Machine-learning estimates, not calculations

The complex formed by vanadium at an interstitial site and Y substituting for Si in quartz (silicon(IV) oxide) (space group P3221) was studied in estimated HSE, where its binding energy (positive if they attract) (Fermi level at the valence band's top) equals 0.53 eV.
Iron on the gallium site paired with substitutional lanthanum on the gallium sublattice in wurtzite GaN was studied in estimated HSE06, where its binding energy of the neutral pair equals 0.13 eV.
Within surrogate HSE06, one Ta atom in place of a host Hf atom with a single Be interstitial as its nearest neighbour in monoclinic HfO2 (space group P21/c) (remark: shallow levels aren't counted) is found to have a E(0/-1) − E_VBM of 5.15 eV.
Within ML-predicted HSE06, a complex of a Ge atom occupying a C site and a Fe_i interstitial in 4H-SiC (space group P63mc) (remark: shallow levels aren't counted) is found to have a +1/0 level below the conduction band minimum of 0.99 eV.
Interstitial Mn and substitutional Y on the Al site on neighbouring sites in sapphire (Al2O3) was studied in surrogate HSE06 (remark: shallow levels aren't counted), where its transition level below conduction band (0/-1) equals 1.1 eV.
Within surrogate HSE06, Be on Ga's site next to interstitial Be in β-Ga2O3 (space group C2/m) is found to have a binding energy of the neutral pair of 4.55 eV.
N at a Ge site next to Re substituting for Ge in diamond-cubic Ge (space group Fd-3m) was studied in ML-predicted HSE06, where its pair binding energy for a Fermi level at the valence band's top equals 1.16 eV.
Within ML-estimated HSE06, the first-neighbour pair formed by an extra Cu atom between lattice sites and the N interstitial in Si-I is found to have a binding energy of the complex formed via Cu_i(+1) + N_i(0) → Cu_i–N_i(+1) of 0.76 eV.
Cr_i^+2 in ZrO2 (space group P21/c) (monoclinic) was studied in surrogate r2SCAN, where its diffusion barrier equals 2.57 eV.
Substitutional P on the O site as a nearest neighbour of Mg substituting for Zn in wurtzite ZnO was studied in ML-estimated HSE06, where its binding energy of the -1 complex equals -0.33 eV.
The interstitial B atom [+1] in HfZrO4 (space group Pc) (ordered ferroelectric) was studied in estimated r2SCAN, where its migration energy equals 1.24 eV.
Substitutional Se on the N sublattice next to a Ni_i interstitial in h-BN (space group P63/mmc) was studied in estimated HSE06, where its binding energy of the -1 complex equals 2.87 eV.
Nb on Ga's site next to P on O's site in InGaZnO4 (space group P2/m) (an ordered alloy) was studied in ML-estimated HSE06, where its binding energy (positive if they attract) (between neutral defects) equals 1.94 eV.
Y in place of one Si atom next to a vacancy on the N site in orthorhombic Si2N2O was studied in ML-estimated HSE06, where its neutral-state association energy equals 4.58 eV.
The Mo_Ga-Te_As complex in zinc-blende GaAs was studied in estimated HSE06, where its complex binding energy with E_F at the valence band's top equals -0.4 eV.
Sn migration by the interstitial mechanism in Si3N4 (space group P63/m) (β-phase, charge +4) was studied in surrogate r2SCAN, where its migration energy equals 0.55 eV.